# Learned estimates of DFT results for real and hypothetical materials

1. rhombohedral ZnAs₂H₉C₄N in R3: ML-HSE06 electronic contribution to the dielectric constant 3.19
2. non-crystalline molybdenum-silicon-nitrogen (32 at.% Mo, 47 at.% Si and 21 at.% N, ρ = 2.501 g/cm³): ML-r2SCAN (remark: a learned potential made the glass) static relative permittivity εr 16.2
3. orthorhombic Ga₂SiO₄F₂ in Pnma, F/O site exchange, charge: 0: ML-r2SCAN ΔE for site exchange of a nearby atom pair 1.55 eV
4. cubic ErCo₂Zr₂ in Pm-3m: ML-r2SCAN ρ(300 K) 28.7 uOhm cm
5. β-(InₓGa₁₋ₓ)₂O₃ (x = 0.125)/β-AlₓIn₁₋ₓGaO₃ (x = 0.5) interface (substrate: β-In₀.₅Ga₁.₅O₃(001)): an ML model of a dielectric-dependent hybrid + SOC (remark: this method failed a lab check) valence band step from the second layer to the first layer -0.14 eV
6. non-crystalline silver-arsenic-sulfur (23 at.% Ag, 26 at.% As and 51 at.% S): ML-r2SCAN+rVV10 (remark: a learned potential made the glass) formation energy E_f -0.07 eV atom⁻¹
7. HfMoRu2 in Fm-3m, (331) surface: ML-r2SCAN+rVV10 electron work function 4.25 eV
8. orthorhombic Sc₄SnS₃ in Pnnm, (100) surface: ML-r2SCAN electron work function 3.34 eV
9. orthorhombic Ba₂ScCO₆ in Pmma: ML-HSE06 estimated energy band gap 0.00 eV
10. monoclinic Sn₃As₂O in Cm: ML-r2SCAN E_f -0.39 eV atom⁻¹
11. a-SiO₂/TlO_x/a-HfO₂: ML-r2SCAN (remark: a learned potential made the glass; this method failed a lab check; the HfO2 is largely crystalline) shift in threshold voltage -1.157 V
12. triclinic N₄Ag₈Br₄STe in P-1: ML-r2SCAN+rVV10 valence-band hole effective mass 1.32 m0
13. orthorhombic TiTa₁₁AlSi₃B₁₄ in Pmmn: ML-PBEsol estimated energy band gap 0.00 eV
14. Sr2GeO4 in I4/mmm, Sr and Ge on each other's sites, charge: 0: ML-r2SCAN ΔE for site exchange of a nearby atom pair 6.93 eV
15. In₀.₁₈₇₅Al₀.₆₂₅Ga₀.₁₈₇₅As/AlₓGa₁₋ₓAs (x = 0.0625) interface (substrate: In₀.₄₃₇₅Ga₀.₅₆₂₅P(001)): ML-HSE06 + SOC (remark: this method failed a lab check) conduction band step from the first layer to the second layer -0.20 eV
16. hexagonal YInO₃ in P6₃/mmc: ML-r2SCAN valence-band hole effective mass 2.06 m0